# A fitted model's guesses for possibly hypothetical materials (not first-principles results)

## amorphous B59N41 (1.626 g/cm3)
ML-r2SCAN+rVV10 results
remark: a learned potential made the glass
Young's modulus: 111 GPa

## InGaN (37.5% In)/In0.3125Al0.5Ga0.1875N heterojunction, strained to GaN (0001)
ML-HSE06+SOC results
remark: this method failed a lab check
electron barrier from the first layer into the second: 0.6 eV

## interface between Pd3Hf and a-HfSiO4
ML-r²SCAN results
remark: a learned potential made the glass
unrelaxed work of separation: 1.1 J/m²

## cubic HfTaCoB [Pm-3m], (310)-oriented surface
ML-GGA-PBEsol results
work function: 4.0 eV

## NiV2O6 [P21/c], (20-1) surface
ML-r²SCAN results
surface energy: 0.7 J/m2

## tetragonal Mn18GaCu6Au15 [P4/mmm]
ML-r²SCAN results
predicted band gap: 0.0 eV

## tetragonal MgHg2ZnTe4 [I-42m], temperature: 300 K
ML-r²SCAN results
isotopically pure lattice thermal conductivity: 1.0 W/(m K)

## interface between Y3Ru and a-HfO2, interfacial oxygen 4.5 nm⁻²
ML-r²SCAN results
remark: a learned potential made the glass
unrelaxed work of separation: 3.7 J/m²

## amorphous 79SiO2·18.5TiO2·2.6B2O3
ML-r2SCAN+rVV10 results
remark: a learned potential made the glass
Young's modulus: 60 GPa

## monoclinic Ba8Ir2Au [C2/m]
ML-r²SCAN results
resistivity at 300 K: 89 μΩ cm

## Zr34Nb2C37 [Amm2], (011) surface
ML-r²SCAN results
surface energy: 2.2 J/m2

## I-doped Rh at 600 K
ML-r²SCAN results
free energy of segregation to grain boundaries: -1.3 eV

## rhombohedral RbHoS2 [R-3m]
ML-HSE results
remark: 4f levels left out
predicted band gap: 3.2 eV

## orthorhombic CuTa2Mo2Si8N16 [Amm2]
ML-r²SCAN results
predicted band gap: 0.0 eV

## monoclinic PbIr4S8 [C2], (001)-oriented surface, from the bulk band edges
ML-HSE results
ionization potential: 4.5 eV

## ZrGa2 on H-terminated diamond(001)
ML-r²SCAN results
interface energy: 1.6 J/m²